Estimates from a network trained on simulations for materials that may not exist:

Crystal, Functional, Remark, Unrelaxed work of separation [J m⁻²]
film of Ca3Ru on a-Al2O3, ML-r²SCAN, a learned potential made the glass, 2.49
film of W3Hf on a-Al2O3, ML-r²SCAN, a learned potential made the glass, 3.10
film of W3Nb on a-SiO2, ML-r²SCAN, a learned potential made the glass, 2.12
"film of Ti3Pt on a-ZrO2, interfacial oxygen 2 nm⁻²", ML-r²SCAN, a learned potential made the glass, 4.32
NiSc on amorphous ZrO2, ML-r²SCAN, a learned potential made the glass, 3.89
Zr3Co on amorphous ZrO2 with 7 O/nm² between them, ML-r²SCAN, a learned potential made the glass, 3.48
film of largely disordered CdPt on a-HfSiO4, ML-r²SCAN, a learned potential made the glass, 0.96
"film of crystalline Lu3Ru on a-HfO2, interfacial oxygen 7 nm⁻²", ML-r²SCAN, a learned potential made the glass, 4.05
film of WPt on a-HfO2, ML-r²SCAN, a learned potential made the glass, 2.35
crystalline W3Ru on amorphous ZrO2 with 2 O/nm² between them, ML-r²SCAN, a learned potential made the glass, 3.28
BiZr on amorphous ZrO2, ML-r²SCAN, a learned potential made the glass, 1.68
"film of Hf3V on a-ZrO2, interfacial oxygen 4.5 nm⁻²", ML-r²SCAN, a learned potential made the glass, 4.05
"film of crystalline Al3Ta on a-HfO2, interfacial oxygen 7 nm⁻²", ML-r²SCAN, a learned potential made the glass, 2.65
film of OsTi on a-SiO2, ML-r²SCAN, a learned potential made the glass, 2.44
TaRh on amorphous HfSiO4, ML-r²SCAN, a learned potential made the glass, 1.66
film of crystalline Y3ZrN4 on a-ZrO2, ML-r²SCAN, a learned potential made the glass, 2.73
crystalline AuTaC2 on amorphous ZrO2, ML-r²SCAN, a learned potential made the glass, 1.52
AlCo on amorphous HfSiO4, ML-r²SCAN, a learned potential made the glass, 1.24
largely disordered PbZn on amorphous HfO2 with 2 O/nm² between them, ML-r²SCAN, a learned potential made the glass, 1.69
"film of crystalline Zn on a-HfO2, interfacial oxygen 2 nm⁻²", ML-r²SCAN, a learned potential made the glass, 1.91
film of Fe3Ti on a-SiO2, ML-r²SCAN, a learned potential made the glass, 2.28
film of largely disordered Tc3Sr on a-ZrO2, ML-r²SCAN, a learned potential made the glass, 3.67
"film of Ag3Mo on a-Al2O3, interfacial oxygen 7 nm⁻²", ML-r²SCAN, a learned potential made the glass, 2.33
Nb3Pb on amorphous Al2O3, ML-r²SCAN, a learned potential made the glass, 0.74
"film of W3Bi on a-ZrO2, interfacial oxygen 7 nm⁻²", ML-r²SCAN, a learned potential made the glass, 1.91
film of PtCu on a-SiO2, ML-r²SCAN, a learned potential made the glass, 0.53
film of Al3Tc on a-ZrO2, ML-r²SCAN, a learned potential made the glass, 2.04
"film of Ni3Ir on a-ZrO2, interfacial oxygen 7 nm⁻²", ML-r²SCAN, a learned potential made the glass, 2.45
crystalline YBi on amorphous HfO2, ML-r²SCAN, a learned potential made the glass, 2.02
PbTc on amorphous HfO2, ML-r²SCAN, a learned potential made the glass, 0.26
crystalline Au3Cu on amorphous HfO2 with 7 O/nm² between them, ML-r²SCAN, a learned potential made the glass, 2.68
film of crystalline HfN on a-HfO2, ML-r²SCAN, a learned potential made the glass, 2.78